compound, space group, system, method, remark, transition level ε(0/1-) measured from the VBM [eV]
NaCuBeSnS₄, I-4, point defect V_{Sn}, ML-r2SCAN with HSE06 band edges, further charges may be stable, 1.25
AcSbTe₃, Pnma, point defect Mo_{Sb}, ML-r2SCAN+rVV10 with HSE06 band edges, further charges may be stable, 0.55
Mg₄CeN₄, P-1, point defect Al_{Ce}, ML-HSE, further charges may be stable, 0.54
In₂O₃ (indium(III) oxide), Ia-3, point defect Fe_{In}, ML-PBE0, further charges may be stable, 2.85